- tetragonal BaNbRhAs2 (space group I-4m2, No. 119): ML-r²SCAN Young's modulus 67 GPa
- Ga2SiS (space group I-42d): ML-r²SCAN largest shear thickness coupling k2 2.5 %